At the ML-DFT (r2SCAN) level, a neutral O vacancy in LiRuO3 (space group Pnma) (O-rich) shows a ΔE$_{f}$ of 2.45 eV. According to ML-DFT (r2SCAN), the neutral Va$_\text{V}$ defect in trigonal Sr$_{10}$(O$_{2}$)(VO$_{4}$)$_{6}$ (space group No. 147) (V-rich) has a ΔE$_{f}$ of 12.24 eV. According to ML-DFT (r2SCAN), a neutral Mg vacancy in Sc2MgHfP4 (space group P2/m) (Mg-rich) has a ΔE$_{f}$ of 3.56 eV. At the ML-r²SCAN+rVV10 level, the neutral Vac$_\text{Se}$ defect in monoclinic Sc$_{2}$GeSe$_{4}$ (space group No. 12) (Se-rich) shows a ΔE$_{f}$ of 3.28 eV.